Machine-learning estimates for materials that may not exist (not first-principles results):

[ML-r2SCAN+rVV10] amorphous SiBKOx (Si:B:K = 38:33:29) (remark: a learned potential made the glass): gravimetric density = 2.15 g/cc
[ML-r2SCAN+rVV10] amorphous Ge43Ag29Sb28 (remark: a learned potential made the glass): gravimetric density = 6.82 g/cc
[ML-r2SCAN+rVV10] amorphous Al80Y10Hf10 oxynitride with 32% N (remark: a learned potential made the glass): gravimetric density = 4.23 g/cc
[ML-r2SCAN+rVV10] amorphous In54Cr24Ga22 oxide (remark: a learned potential made the glass): gravimetric density = 6.03 g/cc
[ML-r2SCAN+rVV10] melt-quenched amorphous Si0.76Ba0.15B0.05Y0.04O1.268N0.358 (remark: a learned potential made the glass): gravimetric density = 3.15 g/cc
[ML-r2SCAN+rVV10] melt-quenched amorphous (Ta2O5)0.6(SiO2)0.4 (remark: a learned potential made the glass): gravimetric density = 6.18 g/cc
[ML-r2SCAN+rVV10] melt-quenched amorphous (P2O5)0.45(La2O3)0.31(Y2O3)0.24 (remark: a learned potential made the glass): gravimetric density = 4.57 g/cc
[ML-r2SCAN+rVV10] melt-quenched amorphous Cu7Ge15Si78 (at.%) (remark: a learned potential made the glass): gravimetric density = 4.01 g/cc
[ML-r2SCAN+rVV10] amorphous Nb83Ge17 oxide (remark: a learned potential made the glass): gravimetric density = 4.05 g/cc
[ML-r2SCAN+rVV10] melt-quenched amorphous Ge10Sb4Te86 (at.%) (remark: a learned potential made the glass): gravimetric density = 5.63 g/cc
[ML-r2SCAN+rVV10] melt-quenched amorphous (Ta2O5)0.361(HfO2)0.639 (remark: a learned potential made the glass): gravimetric density = 8.46 g/cc
[ML-r2SCAN+rVV10] melt-quenched amorphous Ge43Te34Se23 (at.%) (remark: a learned potential made the glass): gravimetric density = 5.12 g/cc
[ML-r2SCAN+rVV10] melt-quenched amorphous In16Si67As5Te12 (at.%) (remark: a learned potential made the glass): gravimetric density = 4.22 g/cc
[ML-r2SCAN] a-Fe72Co8Si14P6 (at.%) (remark: a learned potential made the glass): gravimetric density = 7.14 g/cc
[ML-r2SCAN+rVV10] melt-quenched amorphous (ZrO2)0.494(TiO2)0.356(Ta2O5)0.149 (remark: a learned potential made the glass): gravimetric density = 5.80 g/cc
[ML-r2SCAN+rVV10] melt-quenched amorphous Cu6Si16S78 (at.%) (remark: a learned potential made the glass): gravimetric density = 2.18 g/cc